{"formula": "orthorhombic Zn2NCl", "sg": "Pna21", "xc": "ML-DFT-HSE06", "ε_∞": 4.06}